Estimated by a model fitted to DFT

Compound	Case	Theory	Binding energy of the complex (p-type limit, E$_F$ = E$_v$, energy released on pairing) [eV]
α-GaN	tellurium at the nitrogen position paired with lithium at the gallium position	surrogate HSE	4.17